According to ML-r²SCAN+rVV10, monolayer HfSe2 on Td-WTe2 has a work of adhesion W_adh for rigid separation of 0.25 J m-2.
At the ML-r²SCAN with HSE06 band edges level, a H interstitial defect (Hᵢ) in orthorhombic PbHgP₁₄ in Pnma, No. 62 (in the growth limit that most favours this defect) (remark: further charges may be stable) shows a defect formation energy with E_F halfway between the VBM and CBM of 1.08 eV.
According to ML-DFT-r2SCAN, Eu3Cr6Si2 in Im-3m has a bulk modulus B_0 of 54 GPa.
At the ML-DFT-r2SCAN level, hexagonal PdCaLi in P-62m, No. 189 shows an E_f of -0.47 eV/atom.
According to ML-HSE06 + SOC, Si0.71875Ge0.28125/CdS on Ge(110) (remark: this method failed a lab check) has a conduction band offset E_c(CdS) − E_c(Si₀.₇₁₈₇₅Ge₀.₂₈₁₂₅) of -0.34 eV.
At the ML-r²SCAN+rVV10 level, the MgAl₂O₄ (110)/BaO (100) interface (remark: this method failed a lab check) shows a separation work of 1.14 J m-2.
At the ML-r²SCAN+rVV10 level, the (001) surface of BaCuSe2 in P4/nmm shows a specific surface energy of 0.41 J m-2.
At the ML-DFT-r2SCAN level, monoclinic Sr₂MoO₇Te in C2/m, No. 12 shows an electron effective mass of 3.5 m_0.
At the ML-DFT-r2SCAN level, triclinic RhGeF₆ in P-1, No. 2 shows an electron effective mass of 4.3 m_0.
At the ML-HSE06 + SOC level, AlAs0.375P0.625/In0.3125Ga0.6875P on GaAs(001) (remark: this method failed a lab check) shows a conduction band offset E_c(In₀.₃₁₂₅Ga₀.₆₈₇₅P) − E_c(AlAs₀.₃₇₅P₀.₆₂₅) of 0.42 eV.
At the ML-DFT-r2SCAN level, FeMnCr4S8 in F-43m (at 300 K) shows a lattice thermal conductivity κ_l in the absence of isotopic disorder of 16.2 W/m-K.
According to ML-r²SCAN+rVV10, ScInHfS5 in P-1 has a shear modulus G of 23.2 GPa.
At the ML-r²SCAN+rVV10 level, amorphous Si68P32 oxide (remark: a learned potential made the glass) shows a formation energy relative to the pure elements of -2.72 eV/atom.
At the ML-HSE06 with spin-orbit coupling where it matters, averaged at 300 K, over all directions level, hexagonal CuLa₃SiS₇ in P6₃, No. 173 (carriers: both) shows an average hole effective mass (HSE06) of 1.68 m_0.
At the ML-DFT-r2SCAN level, the (11-20) surface of hexagonal Ni₃Nb₄ in P6/mmm, No. 191 shows a work function of 4.28 eV.
At the ML-DFT-r2SCAN level, the (100) surface of monoclinic Cs₂GeMo₃O₁₂ in C2, No. 5 shows an IP of 6.90 eV.
At the ML-r²SCAN+rVV10 level, Fe–Ga–H glass (71 at.% Fe, 18 at.% Ga and 11 at.% H, ρ = 2.095 g/cm³) (remark: a learned potential made the glass) shows an elastic modulus (E) of 136 GPa.
According to ML-r²SCAN with HSE06 band edges, an Al/N-terminated diamond (110) Schottky contact (remark: this method failed a lab check) has a Schottky barrier height for electrons of 2.67 eV.
At the ML-r²SCAN with HSE06 band edges level, N vacancy in Sr5Mg10Zn3N12 in P1 (remark: further charges may be stable) shows an ε(0/1-) − E_v of 2.61 eV.
At the ML-r²SCAN+U level, rhombohedral Ni₅Fe₄Ce₅B₆O₃₀ in R-3, No. 148 shows a predicted VBM–CBM gap of 1.31 eV.
According to ML-DFT-r2SCAN, the (110) surface of tetragonal AlNiBa in I4₁md, No. 109 has a specific surface energy of 0.62 J m-2.
According to ML-DFT-HSE06, MgGeScAlOx glass (Mg:Ge:Sc:Al = 64:27:6:3) (remark: a learned potential made the glass) has a predicted electronic gap counting tail states of 4.61 eV.
At the ML-DFT-r2SCAN level, a neutral missing Te atom (VTe) in monoclinic ordered BiTe₀.₅S₂.₅ in P2₁/m, No. 11 (under tellurium-rich conditions) shows a formation enthalpy of 1.27 eV.
At the ML-DFT-PBEsol level, the (010) surface of orthorhombic Be₄Co in Cmcm, No. 63 shows a work function of 4.73 eV.